Estimated by a model fitted to DFT

| Crystal | Symmetry | Case | Method | Remark | Result |
|---|---|---|---|---|---|
| 4H-SiC | P63mc | Ag_Si-Bi_Si complex | ML-predicted HSE06 | shallow levels aren't counted | (+1/0) level measured from the valence band maximum 0.48 eV |
| ZrO2 | - | Mo on interstitial sites carrying total charge +3, monoclinic | estimated r2SCAN | - | energy barrier for diffusion (excluding formation) 2.49 eV |
| alpha-Al2O3 | R-3c | complex of a V_O vacancy and a Na atom at an interstitial site | ML-predicted HSE06 | - | complex binding energy with E_F at the conduction band's bottom 2.24 eV |
| monoclinic HfO2 | P21/c | complex of one In atom in place of a host Hf atom and a single N interstitial at nearest-neighbour separation | ML-HSE06 | - | binding energy for E_F pinned at mid-gap -0.02 eV |
| β-Ga2O3 | - | extra, interstitial Co atom beside a K_Ga substitution | ML-predicted HSE06 | - | binding energy of the neutral pair 5.73 eV |
| rutile SnO2 | P42/mnm | nitrogen substituting for oxygen paired with selenium replacing an oxygen atom | estimated HSE06 | - | binding energy (Fermi level at the conduction band's bottom) 0.14 eV |
| w-AlN | - | N on Al's site next to Y on Al's site | ML-predicted HSE06 | - | binding energy of the -1 complex 0.92 eV |
| WSe2 | P63/mmc | Ga migration by the interstitial mechanism, bulk 2H, charge +3 | ML-HSE06 | - | hopping barrier for long-range diffusion 1.23 eV |
| β-Si3N4 | - | Sr replacing a Si atom paired with a vacancy on the Si site | estimated HSE06 | shallow levels aren't counted | depth of the -1/-2 level below the CBM 3.46 eV |
| HfZrO4 | Pc | Y_Zr-V_Zr complex, an ordered alloy | surrogate HSE06 | shallow levels aren't counted | transition level above valence band (0/-1) 1.07 eV |
| silicon | - | Au on Si's site next to Cl on Si's site | ML-estimated HSE06 | - | binding energy of the pair in charge state -1 2.29 eV |
| bixbyite Sc2O3 | - | S on the O sublattice as a nearest neighbour of an extra O atom between lattice sites | surrogate HSE06 | - | binding energy (positive if they attract) (S_O(+4) + O_i(0) → S_O–O_i(+4)) 2.49 eV |